Machine-learning estimates for possibly hypothetical materials:

ML-r²SCAN+U shifted to the HSE06 gap run on Ni4Al2S6O25 (P-3) finished: refractive index in the long-wavelength limit = 1.7
ML-r²SCAN+rVV10 shifted to the HSE06 gap run on Ca3EuBr8 (R-3m, rhombohedral) finished: refractive index in the long-wavelength limit = 1.7
ML-r²SCAN shifted to the HSE06 gap run on KYTe2O8 (Pbcn, orthorhombic) finished: refractive index in the long-wavelength limit = 1.8
ML-r²SCAN+rVV10 shifted to the HSE06 gap run on Y2TeO2 (Immm, orthorhombic) finished: refractive index in the long-wavelength limit = 2.4